Estimated by a model fitted to DFT

At the surrogate r²SCAN level, Cl migration by the vacancy mechanism in SiC (P63mc) (4H, on C's site, paired with a vacancy of C, charge -1) shows a migration barrier of 3.92 eV. At the ML-predicted r²SCAN level, Si migration by the interstitial mechanism in InGaAs2 (P-4m2) (ordered zinc-blende, charge +4) shows a migration barrier of 1.4 eV. At the estimated HSE06 level, N-vacancy-assisted migration of N-site P in β-silicon nitride (q=+3) shows a migration barrier of 3.83 eV. According to ML-r²SCAN, Ni-vacancy-assisted migration of Ni-site H in fluorite-type nickel disilicide has a migration barrier of 1.95 eV. According to surrogate r²SCAN, Siᵢ migration in monoclinic hafnium oxide (q=-2) has a migration barrier of 1.95 eV. At the ML-predicted HSE06 level, In-vacancy-assisted migration of In-site Al in zinc-blende indium phosphide (q=-3) shows a migration barrier of 2.33 eV. According to surrogate r²SCAN, Ptᵢ migration in zircon-type ZrSiO₄ (q=0) has a migration barrier of 0.61 eV. According to estimated r²SCAN, Mnᵢ migration in orthorhombic disilicon dinitride oxide (q=0) has a migration barrier of 0.41 eV. According to ML-HSE06, Al-vacancy-assisted migration of Al-site Fe in θ-alumina (q=-1) has a migration barrier of 2.88 eV. At the surrogate r²SCAN level, Ptᵢ migration in wurtzite aluminum nitride (q=+2) shows a migration barrier of 1.67 eV. At the ML-r²SCAN level, Biᵢ migration in bixbyite yttrium oxide (q=+1) shows a migration barrier of 1.16 eV. At the ML-estimated r²SCAN level, Y-vacancy-assisted migration of Y-site W in rhombohedral yttrium oxyfluoride (q=0) shows a migration barrier of 3.4 eV. According to ML-estimated r²SCAN, Re migration by the interstitial mechanism in ZnO (P63mc) (wurtzite, charge +4) has a migration barrier of 1.42 eV. At the estimated r²SCAN level, Rh-vacancy-assisted migration of Rh-site Nb in fcc rhodium shows a migration barrier of 1.8 eV. According to ML-estimated r²SCAN, Zr-vacancy-assisted migration of Zr-site I in rock-salt zirconium nitride has a migration barrier of 3.74 eV. At the estimated r²SCAN level, Ga-vacancy-assisted migration of Ga-site Nb in zinc-blende gallium antimonide (q=+1) shows a migration barrier of 1.72 eV. At the ML-predicted r²SCAN level, Iᵢ migration in α-quartz silica (q=+1) shows a migration barrier of 0.47 eV. At the surrogate r²SCAN level, As-vacancy-assisted migration of As-site Br in zinc-blende gallium arsenide (q=+1) shows a migration barrier of 2.61 eV. According to ML-estimated HSE06, Sn migration by the vacancy mechanism in ZnTe (F-43m) (zinc-blende, on Zn's site, paired with a vacancy of Zn, charge 0) has a migration barrier of 1.53 eV. According to ML-estimated r²SCAN, Crᵢ migration in diamond-cubic silicon (q=+3) has a migration barrier of 1.3 eV. At the estimated HSE06 level, C migration by the interstitial mechanism in ZnSe (F-43m) (zinc-blende, charge -2) shows a migration barrier of 1.26 eV. At the ML-estimated r²SCAN level, Sb migration by the interstitial mechanism in CaF2 (Fm-3m) (fluorite-type, charge -1) shows a migration barrier of 0.71 eV. At the estimated HSE06 level, Nᵢ migration in rutile germanium dioxide (q=+2) shows a migration barrier of 1.38 eV. At the estimated r²SCAN level, Pt-vacancy-assisted migration of Pt-site In in fcc platinum shows a migration barrier of 1.58 eV.